Machine-learning estimates, not calculations

compound & space group & system & method & remark & result \\
\hline
4H-silicon carbide & - & substitutional vanadium on the Si site paired with substitutional vanadium on the Si site & estimated HSE & shallow levels aren't counted & (+1/+2) level's depth below the conduction band minimum 2.69 eV \\
alpha-quartz SiO2 & P3221 & Na on Si's site next to interstitial Li & ML-HSE & shallow levels aren't counted & (-2/-1) level's depth below the conduction band minimum 4.09 eV \\
hafnium orthosilicate & I4₁/amd & vacancy–Y defect pair (V(Si)–Y(Si)) & estimated HSE & shallow levels aren't counted & (-1/0) level's depth below the conduction band minimum 5.54 eV \\
wurtzite gallium(III) nitride & - & vacancy–K defect pair (V(N)–K(Ga)) & estimated HSE & shallow levels aren't counted & (-1/+1) level's depth below the conduction band minimum 1.69 eV \\